ML-r2SCAN+rVV10 predicts that Zr (0001)/BaO (001) (remark: this method failed a lab check) has an ideal work of separation (W_sep) of 1.41 J/m^2. ML-r2SCAN+rVV10 gives CuAu (101)/TiAl-terminated Ti₃AlN (001) (remark: this method failed a lab check) an ideal work of separation (W_sep) of 3.17 J/m^2. ML-r2SCAN+rVV10 predicts that AgMg (110)/Si-terminated La₂SiO₅ (010) (remark: this method failed a lab check) has an ideal work of separation (W_sep) of 0.87 J/m^2. ML-r2SCAN+rVV10 predicts that NiAl (110)/Mo₂N (001) (remark: this method failed a lab check) has an ideal work of separation (W_sep) of 3.04 J/m^2. ML-r2SCAN+rVV10 gives Cu (001)/Ca-terminated CaSnO₃ (010) (remark: this method failed a lab check) an ideal work of separation (W_sep) of 0.99 J/m^2. ML-r2SCAN+rVV10 predicts that AgMg (110)/BAs (110) (remark: this method failed a lab check) has an ideal work of separation (W_sep) of 1.56 J/m^2. ML-r2SCAN+rVV10 gives Cu (001)/C-terminated Ti₃AlC (001) (remark: this method failed a lab check) an ideal work of separation (W_sep) of 3.19 J/m^2. ML-r2SCAN+rVV10 predicts that Ti(0001) on Pd-ended PdCoO2(0001) (delafossite structure) (remark: this method failed a lab check) has an ideal work of separation (W_sep) of 6.38 J/m^2. ML-r2SCAN+rVV10 predicts that Mo (110)/PtSi (011) (remark: this method failed a lab check) has an ideal work of separation (W_sep) of 3.74 J/m^2. ML-r2SCAN+rVV10 gives K (110)/AlF₃ (112̄0) (remark: this method failed a lab check) an ideal work of separation (W_sep) of 0.52 J/m^2. ML-r2SCAN+rVV10 predicts that Sn(100) on RhSi(001) (FeSi structure) (remark: this method failed a lab check) has an ideal work of separation (W_sep) of 1.62 J/m^2. ML-r2SCAN+rVV10 predicts that Ir(111) on Mo2C(111) (ζ-Fe2N structure) (remark: this method failed a lab check) has an ideal work of separation (W_sep) of 4.19 J/m^2. ML-r2SCAN+rVV10 gives Os (0001)/Si-terminated Mo₅Si₃ (110) (remark: this method failed a lab check) an ideal work of separation (W_sep) of 4.41 J/m^2. ML-r2SCAN+rVV10 gives AgMg (110)/diamond-structured C (111) (remark: this method failed a lab check) an ideal work of separation (W_sep) of 1.01 J/m^2. ML-r2SCAN+rVV10 predicts that Li(110) on Sr-ended SrSnO3(010) (orthorhombic perovskite structure) (remark: this method failed a lab check) has an ideal work of separation (W_sep) of 1.08 J/m^2. ML-r2SCAN+rVV10 predicts that Pb (001)/SrHfO₃ (001) (remark: this method failed a lab check) has an ideal work of separation (W_sep) of 0.55 J/m^2.